Learned estimates of DFT results (not first-principles results):

ML-r2SCAN meta-GGA run on ScGeSbO6 (No. 102) finished: elastic constant (C13) = 144 GPa
ML-r2SCAN meta-GGA run on SrPrZn7Cu6Sn2 (No. 3) finished: elastic constant (C13) = 60 GPa
ML-r2SCAN meta-GGA run on Y5TiN6 (No. 12) finished: elastic constant (C13) = 94 GPa
ML-r2SCAN meta-GGA run on Y4CuF (No. 97) finished: elastic constant (C13) = 45 GPa
ML-r2SCAN meta-GGA run on Sc4As3P (Cmmm) finished: elastic constant (C13) = 60 GPa
ML-r²SCAN+rVV10 run on Sr3As2Se8 (No. 166) finished: elastic constant (C13) = 25 GPa
ML-r2SCAN meta-GGA run on BaIn2PtZn (I4mm) finished: elastic constant (C13) = 52 GPa
ML-r2SCAN meta-GGA run on Y6Sc9Be2Fe10Sn4 (R-3) finished: elastic constant (C13) = 45 GPa